{"formula": "BeCu/InAlP2(110) metal-semiconductor junction", "xc": "ML-DFT-r2SCAN", "interface energy [J/m²]": 1.2}
{"formula": "PtTe/O-terminated diamond(110) metal-semiconductor junction", "xc": "ML-DFT-r2SCAN", "interface energy [J/m²]": 1.8}
{"formula": "PtGa2/InGaP2(001) metal-semiconductor junction", "xc": "ML-DFT-r2SCAN", "interface energy [J/m²]": 0.8}
{"formula": "HfIr3/In2AsP(110) metal-semiconductor junction", "xc": "ML-DFT-r2SCAN", "interface energy [J/m²]": 0.7}
{"formula": "RhSn2 on AlAs(110)", "xc": "ML-DFT-r2SCAN", "interface energy [J/m²]": 0.9}
{"formula": "TaAl3/CdZnTe2(110) metal-semiconductor junction", "xc": "ML-DFT-r2SCAN", "interface energy [J/m²]": 1.3}
{"formula": "Ta2AlC/ZnTe(110) metal-semiconductor junction", "xc": "ML-DFT-r2SCAN", "interface energy [J/m²]": 0.9}
{"formula": "NiP3/InAlP2(110) metal-semiconductor junction", "xc": "ML-DFT-r2SCAN", "interface energy [J/m²]": 0.9}